Machine-learning estimates for real and hypothetical materials (not calculations):

When the (101) surface plane of Y6InTi2 (space group Immm, no. 71) is calculated with ML-DFT (r2SCAN), the work function is 3.44 eV.
When the (10-12) surface plane of CdIn2N2 (space group P63/mmc, no. 194) is calculated with ML-DFT (r2SCAN), the work function is 4.31 eV.